ML-r2SCAN meta-GGA predicts that a film of NbPd₃ on ZnTe(110) has an energy per unit interface area of 0.72 J/m2.